titanium silicon carbide (0001) [P6_3/mmc]/BaZrN2(001) [P4/nmm] Schottky contact, coincidence cell 2; ML-r²SCAN+rVV10 with HSE06 band edges (remark: this method failed a lab check); n-type Schottky barrier height: 0.34 eV
LaCuO3(01-12) [R-3c]/SiGe(110) [F-43m] Schottky contact; ML-r²SCAN+rVV10 with HSE06 band edges (remark: this method failed a lab check); n-type Schottky barrier height: 0.74 eV
nickel monoboride (010) [Cmcm]/cesium lead chloride (100) [Pm-3m] Schottky contact; ML-r²SCAN+rVV10 with HSE06 band edges (remark: this method failed a lab check); n-type Schottky barrier height: 0.99 eV
indium(001) [I4/mmm]/GST(0001) [P-3m1] Schottky contact; ML-r²SCAN+rVV10 with HSE06 band edges (remark: this method failed a lab check); n-type Schottky barrier height: -0.07 eV
cesium(110) [Im-3m]/silicon carbide (110) [F-43m] Schottky contact, coincidence cell 4; ML-r²SCAN+rVV10 with HSE06 band edges (remark: this method failed a lab check); n-type Schottky barrier height: 0.43 eV
P-3m1 NiTe2(0001) on Pmc21 AlGaN2(010) [wurtzite (10-10)]; ML-r²SCAN+rVV10 with HSE06 band edges (remark: this method failed a lab check); n-type Schottky barrier height: 2.25 eV
ScPt3(100) [Pm-3m]/Rb2PtC2(11-20) [P-3m1] Schottky contact, coincidence cell 2; ML-r²SCAN+rVV10 with HSE06 band edges (remark: this method failed a lab check); n-type Schottky barrier height: 0.66 eV
Pm-3m RuAl(100) on Fm-3m LiCl(100); ML-r²SCAN+rVV10 with HSE06 band edges (remark: this method failed a lab check); n-type Schottky barrier height: 3.29 eV
Ta2Ni(101) [I4/mcm]/BaPdS2(110) [Cmcm] Schottky contact; ML-r²SCAN+rVV10 with HSE06 band edges (remark: this method failed a lab check); n-type Schottky barrier height: -0.02 eV
NbGa3(001) [I4/mmm]/sodium fluoride (100) [Fm-3m] Schottky contact; ML-r²SCAN+rVV10 with HSE06 band edges (remark: this method failed a lab check); n-type Schottky barrier height: 2.74 eV
P63/mcm Ti5Si3(10-10) on I41/amd ZrSiO4(110); ML-r²SCAN+rVV10 with HSE06 band edges (remark: this method failed a lab check); n-type Schottky barrier height: 1.32 eV
iron(100) [Im-3m]/dicesium trisulfide (110) [Cmc2_1] Schottky contact; ML-r²SCAN+rVV10 with HSE06 band edges (remark: this method failed a lab check); n-type Schottky barrier height: 1.86 eV
dimolybdenum carbide (010) [Pbcn]/lanthanum oxyorthosilicate (010) [P2_1/c] Schottky contact; ML-r²SCAN+rVV10 with HSE06 band edges (remark: this method failed a lab check); n-type Schottky barrier height: 2.12 eV
TaMoN(001) [P4/nmm]/yttrium fluoride (010) [Pnma] Schottky contact; ML-r²SCAN+rVV10 with HSE06 band edges (remark: this method failed a lab check); n-type Schottky barrier height: 2.45 eV
P63/mmc Re(0001) on I4/mmm Sr2ZnN2(001); ML-r²SCAN+rVV10 with HSE06 band edges (remark: this method failed a lab check); n-type Schottky barrier height: 0.80 eV
tantalum diboride (10-11) [P6/mmm]/strontium sulfide (100) [Fm-3m] Schottky contact, coincidence cell 2; ML-r²SCAN+rVV10 with HSE06 band edges (remark: this method failed a lab check); n-type Schottky barrier height: 1.04 eV
Pm-3m RuAl(110) on Fm-3m PbSe(110); ML-r²SCAN+rVV10 with HSE06 band edges (remark: this method failed a lab check); n-type Schottky barrier height: -0.27 eV
TbHg(100) [Pm-3m]/strontium hydride bromide (001) [P4/nmm] Schottky contact; ML-r²SCAN+rVV10 with HSE06 band edges (remark: this method failed a lab check; 4f levels left out); n-type Schottky barrier height: 0.60 eV
Zr5Te6(10-11) [P-3m1]/boron suboxide (0001) [R-3m] Schottky contact; ML-r²SCAN+rVV10 with HSE06 band edges (remark: this method failed a lab check); n-type Schottky barrier height: 0.12 eV
Pm-3m Cu3Au(100) on P4/nmm BaHI(001); ML-r²SCAN+rVV10 with HSE06 band edges (remark: this method failed a lab check); n-type Schottky barrier height: 1.25 eV
silver(110) [Fm-3m]/MgRh2O4(100) [Fd-3m] Schottky contact; ML-r²SCAN+rVV10 with HSE06 band edges (remark: this method failed a lab check); n-type Schottky barrier height: 1.78 eV
LaCd(100) [Pm-3m]/Ag2GeS3(100) [Cmc2_1] Schottky contact; ML-r²SCAN+rVV10 with HSE06 band edges (remark: this method failed a lab check); n-type Schottky barrier height: 0.33 eV
V3S(100) [I-42m]/CuNbO3(110) [C2/m] Schottky contact; ML-r²SCAN+rVV10 with HSE06 band edges (remark: this method failed a lab check); n-type Schottky barrier height: 0.46 eV
thorium mononitride (111) [Fm-3m]/lanthanum oxyorthosilicate (010) [P2_1/c] Schottky contact; ML-r²SCAN+rVV10 with HSE06 band edges (remark: this method failed a lab check); n-type Schottky barrier height: 1.58 eV
rhodium(110) [Fm-3m]/zinc antimonate (100) [P4_2/mnm] Schottky contact, coincidence cell 3; ML-r²SCAN+rVV10 with HSE06 band edges (remark: this method failed a lab check); n-type Schottky barrier height: 0.12 eV
Nb2B3(010) [Cmcm]/aluminum arsenide (110) [F-43m] Schottky contact; ML-r²SCAN+rVV10 with HSE06 band edges (remark: this method failed a lab check); n-type Schottky barrier height: 1.01 eV
zirconium silicon selenide (001) [P4/nmm]/Ba2ZrS4(001) [I4/mmm] Schottky contact; ML-r²SCAN+rVV10 with HSE06 band edges (remark: this method failed a lab check); n-type Schottky barrier height: 0.68 eV
P63/mmc Hf(0001) on I-43d Th3P4(100); ML-r²SCAN+rVV10 with HSE06 band edges (remark: this method failed a lab check); n-type Schottky barrier height: -0.22 eV
Pm-3m NdHg(100) on P42/mnm MgSb2O6(100); ML-r²SCAN+rVV10 with HSE06 band edges (remark: this method failed a lab check; 4f levels left out); n-type Schottky barrier height: -0.46 eV
hafnium disilicide (021) [Cmcm]/copper(I) bromide (110) [F-43m] Schottky contact; ML-r²SCAN+rVV10 with HSE06 band edges (remark: this method failed a lab check); n-type Schottky barrier height: 1.16 eV
Fm-3m Au(100) on R-3m LiLaO2(0001); ML-r²SCAN+rVV10 with HSE06 band edges (remark: this method failed a lab check); n-type Schottky barrier height: 3.79 eV
niobium nitride (10-11) [P-6m2]/gallium arsenide (111)B [F-43m] Schottky contact, coincidence cell 2; ML-r²SCAN+rVV10 with HSE06 band edges (remark: this method failed a lab check); n-type Schottky barrier height: 0.76 eV